# ML estimates (not first-principles results)

With ML-r²SCAN+rVV10, we obtain for monoclinic Cs5Ni6Ag2PSe11S (space group No. 8) an estimated least direct gap of 0.81 eV.
With ML-HSE06 hybrid DFT, we obtain for monoclinic Sr2SnSbAs (space group No. 11) an estimated least direct gap of 0.87 eV.
With ML-GW (G0W0 from r²SCAN), we obtain for Ba3Po7GeO20 (space group P-3m1) an estimated least direct gap of 2.66 eV.
Calculations on monoclinic K2TlMnO4 (space group No. 6) with ML-r²SCAN+U yield an estimated least direct gap of 1.30 eV.
Calculations on Cs2BaCl4 (space group I4/mmm) with ML-r²SCAN+rVV10 yield an estimated least direct gap of 5.30 eV.
With ML-HSE06 hybrid DFT, we obtain for monoclinic C7H11NdO3Te (space group No. 9) (remark: 4f levels left out) an estimated least direct gap of 3.86 eV.
With ML-r2SCAN meta-GGA, we obtain for Cs2SbH5 (space group Cmcm) an estimated least direct gap of 2.43 eV.
With ML-HSE06 hybrid DFT, we obtain for Sm2DyAu3Sb4 (space group Pmc21) (remark: 4f levels left out) an estimated least direct gap of 0.65 eV.
Calculations on Ra3Hf2O7 (space group P-31c) with ML-r2SCAN meta-GGA yield an estimated least direct gap of 4.07 eV.
Calculations on orthorhombic CsAuF4 (space group No. 71) with ML-HSE06 hybrid DFT yield an estimated least direct gap of 4.68 eV.
Calculations on triclinic KInGeSe4 (space group No. 1) with ML-HSE06 hybrid DFT yield an estimated least direct gap of 2.86 eV.
With ML-DFT (PBEsol), we obtain for CaGa2SiSe6 (space group Cmce) an estimated least direct gap of 1.71 eV.
Calculations on Rb2KAlF6 (space group Fm-3m) with ML-HSE06 hybrid DFT yield an estimated least direct gap of 9.03 eV.
Calculations on TlYMnWO6 (space group P21) with ML-HSE06 hybrid DFT yield an estimated least direct gap of 3.00 eV.
Calculations on hexagonal K2CrO4 (space group No. 174) with ML-r2SCAN meta-GGA yield an estimated least direct gap of 3.29 eV.
With ML-HSE06 hybrid DFT, we obtain for CdAl2Se4 (space group Aem2) an estimated least direct gap of 2.93 eV.